Neural-network predictions for real and hypothetical materials (not calculations).

Compound	Functional	Remark	Elastic modulus [GPa]
a-(HfO₂)₀.₈₁₂(SiO₂)₀.₁₄₆(P₂O₅)₀.₀₄₂	ML-r2SCAN+rVV10	a learned potential made the glass	123
a-(Sc₂O₃)₀.₇₆(K₂O)₀.₂₄	ML-r2SCAN+rVV10	a learned potential made the glass	90
a-(HfO₂)₀.₆₈₈(ZrO₂)₀.₂₃₇(Ga₂O₃)₀.₀₇₅	ML-r2SCAN+rVV10	a learned potential made the glass	143
amorphous Si49Ca36Al15 oxynitride with 59% N	ML-r2SCAN+rVV10	a learned potential made the glass	129